* Ag2ZnSiSe4 (space group I-42m): ML-r2SCAN + spin-orbit coupling r2SCAN band gap with spin-orbit coupling 0.84 eV
* rhombohedral Hf4C3N (space group R-3m): ML-DFT-r2SCAN absorption cross section per particle volume (C_abs/V) for a small sphere immersed in water, 700 to 1350 nm 12.5 μm²/μm³
* monoclinic Ca4AuSb3 (space group P21/c): ML-DFT-r2SCAN Eg (r2SCAN, no SOC) 0.48 eV
* monoclinic Tb21Al14Ni2Pd3 (space group C2/m): ML-DFT-r2SCAN absorption cross section per particle volume (C_abs/V) for a small sphere immersed in water, 400 to 700 nm 17.0 μm²/μm³